Estimates for ideal, clean interfaces

When C40-structured TaSi2(11−21) with a NiAl(110) overlayer is calculated with surrogate r2SCAN+rVV10 (remark: this method has passed no lab check, and failed one on pairs that react), the ideal work of separation (W_sep) is 3.07 J m⁻².